These calculated values have been blurred a little, so none is exact.

The (1-/1+) defect level above the top of the valence band obtained with approximate r²SCAN for Y on Ge's site next to a vacancy of O in alpha-quartz GeO2 (P3121) (remark: the host may rearrange around Y_Ge–v_O(-1)) is 2.7 eV.
For a system consisting of a carbon-on-sulfur substitution adjacent to a phosphorus-on-sulfur substitution in 2H-MoS2 (P6_3/mmc), the approximate HSE association energy for neutral pair from neutral constituents (> 0 is attractive) is about 0.9 eV.
Approximate r²SCAN activation energy of diffusion for vacancy-mediated palladium diffusion on the silver sublattice in fcc Ag: about 1.89 eV.
With the approximate PBE0 functional, the (0/1+) defect level above the top of the valence band for a carbon-on-nitrogen substitution adjacent to a nitrogen-on-oxygen antisite in sinoite (N2OSi2) works out to about 1.02 eV.
If approximate r²SCAN (VASP, unrelaxed, k points: 4, spin orbit: False) is used for the tin impurity occupying silicon site 1 in plane 3, surrounded by 4 Si, at an amorphous Ti0.50Si0.50 contact on silicon (sample 7), the resulting electron Schottky barrier shift ΔφBn is -0.07 eV.
The value we adopt for the approximate r²SCAN maximum E_saddle among steps that move the dopant of vacancy-mediated carbon diffusion on the silicon sublattice in diamond-cubic Si (-1 charge state, unpaired electrons: 1) is about 2.83 eV.
The value we adopt for the approximate HSE association energy for neutral pair from neutral constituents (> 0 is attractive) of a fluorine-on-oxygen substitution adjacent to a tungsten-on-hafnium substitution in ordered Hf0.5Zr0.5O2 (Pc, modeled as an ordered alloy) is about 0.72 eV.
Approximate HSE maximum E_saddle among steps that move the dopant for vacancy-mediated lithium diffusion on the magnesium sublattice in rocksalt MgO (-3 charge state) (remark: The guest and the vacancy have formal charges of one sign, so they may repel, and be kept together only by the definition): about 1.57 eV.
The approximate r²SCAN functional places the segregation energy E_seg from the In0.5Al0.5As interior for substitutional Sb on the As or P site at the In0.5Al0.5As/InP(001) heterointerface (areal density 1.43 × 10¹⁴ cm⁻²) at -0.07 eV.
For the Al host with vanadium solute at T = 850 K, the approximate r²SCAN grain boundary segregation free energy is about -0.30 eV.
Note that the approximate r²SCAN migration barrier in all three dimensions for Ga migration by the interstitial mechanism in InP (F-43m, zinc-blende, charge +1) is 1.17 eV.
Our approximate r²SCAN estimate of the energy change on moving the impurity from bulk silicon to the interface for the Ge/Si(111) heterostructure with an interfacial Ge or Si atom replaced by B (areal density 1.95 × 10¹⁴ cm⁻²) is about -0.41 eV.
For reference, the approximate HSE association energy for neutral pair from neutral constituents (> 0 is attractive) for a calcium-on-aluminum substitution adjacent to an interstitial copper atom in α-Al2O3 (R-3c) is about 7.4 eV.
The migration barrier in all three dimensions for vacancy-mediated arsenic diffusion on the phosphorus sublattice in zincblende GaP (+1 charge state), according to approximate r²SCAN, is 2.8 eV.
In this work, the ΔE_seg per defect for the Mo Σ5(310) GB with interstitial C (site 1) in a 2× supercell at the approximate r²SCAN level is about -2.77 eV.
The association energy for Fermi level at the host's own trapped hole's level (> 0 is attractive) for a tantalum-on-hafnium substitution adjacent to an oxygen vacancy defect in ordered Hf0.5Zr0.5O2 (Pc, modeled as an ordered alloy), according to approximate HSE, is 0.05 eV.
Estimated metastable (1-/0) defect level above the top of the valence band for a tin vacancy defect adjacent to an interstitial hydrogen atom in rutile O2Sn (remark: the host may rearrange around v_Sn–H_i(0); v_Sn–H_i can rearrange into a lower defect) (approximate r²SCAN): 0.9 eV.
